## amorphous As44Ge33Sn23 oxide
ML-r2SCAN+rVV10 results
remark: a learned potential made the glass
E-modulus: 57 GPa

## Zr2Au3GaZn4 (P-4m2, No. 115)
ML-DFT-r2SCAN results
plasma energy: 4.62 eV

## Ac4Ta2GaCr4Cl3 (Cm, No. 8)
ML-DFT-r2SCAN results
K0: 53 GPa

## β-(In0.25Ga0.75)2O3–β-(Al0.125Ga0.875)2O3 heterointerface, (010) orientation, at the in-plane lattice constant of β-Ga2O3
an ML model of a dielectric-dependent hybrid + spin-orbit coupling results
remark: this method failed a lab check
valence band offset Ev(β-In0.5Ga1.5O3) − Ev(β-Al0.25Ga1.75O3): 0.02 eV

## Th2N3H (P3m1, No. 156)
ML-DFT-r2SCAN results
hole effective mass mp*: 1.05 mₑ

## interface between MgGa2 and InAlAs2(001)
ML-r2SCAN with HSE06 band edges results
remark: this method failed a lab check
barrier height ΦBn: 0.39 eV

## glassy Ga0.52Zr0.26Ge0.22O1.74
ML-r2SCAN+rVV10 results
remark: a learned potential made the glass
ρ: 5.05 g cm⁻³

## bilayer of La2TiI2
ML-r2SCAN+rVV10 results
remark: this method failed a lab check
work of separation: 0.257 J/m^2